Machine-learning estimates, not calculations

formula; method; remark; result
GaSb(110)/RbO(001); ML-r2SCAN+rVV10; -; work of interfacial separation 0.31 J/m2
V(110)/cubic CdS(110); ML-r2SCAN+rVV10; this method failed a lab check: work of separation; work of interfacial separation 2.65 J/m2
Pnma SrY2O4(001) on Fm-3m SrF2(111); ML-r2SCAN+rVV10; -; work of interfacial separation 0.89 J/m2
SrPd5(0001)/Pt(111); ML-r2SCAN+rVV10; -; work of interfacial separation 3.74 J/m2
Zn(0001) on Sr-ended SrZrO3(010) (orthorhombic perovskite structure); ML-r2SCAN+rVV10; this method failed a lab check: a work of adhesion's change between two substrates; work of separation (WoS) 0.92 J/m2
NbGa3(101)/cubic ZnS(100); ML-r2SCAN+rVV10; this method failed a lab check: work of separation; work of interfacial separation 1.21 J/m2
Pm-3m MgAg(111) on P63/mcm Y5Si3(0001); ML-r2SCAN+rVV10; -; work of interfacial separation 2.46 J/m2
P63/mmc Nb2AlC(0001) on P63/mmc Zr(10-10); ML-r2SCAN+rVV10; -; work of interfacial separation 4.19 J/m2
P21/c NdS2(010) on F-43m BN(100); ML-r2SCAN+rVV10; -; work of interfacial separation 1.36 J/m2
ScTe(10-13)/NiAl(111); ML-r2SCAN+rVV10; -; work of interfacial separation 2.74 J/m2
Pnma MgB4(100) on P-421m BaSe3(100); ML-r2SCAN+rVV10; -; work of interfacial separation 1.11 J/m2
Nb2C(100)/AuSn4(001); ML-r2SCAN+rVV10; -; work of interfacial separation 2.6 J/m2
ScGe(001)/Ti2O(0001); ML-r2SCAN+rVV10; -; work of interfacial separation 3.25 J/m2
MgTiO3(0001)/SrMg2Bi2(0001); ML-r2SCAN+rVV10; -; work of interfacial separation 1.68 J/m2
IrF3(10-14)/ScTaO4(110); ML-r2SCAN+rVV10; -; work of interfacial separation 2.66 J/m2
Zr5Si3(0001)/Cd(0001); ML-r2SCAN+rVV10; -; work of interfacial separation 2.3 J/m2